Surrogate-model predictions

At the ML-estimated r2SCAN+rVV10 level, Ta(110) on C-ended Ti3AlC(001) (antiperovskite structure) (remark: this method has passed no lab check, and failed one on pairs that react) shows a work of separation of 4.2 J/m².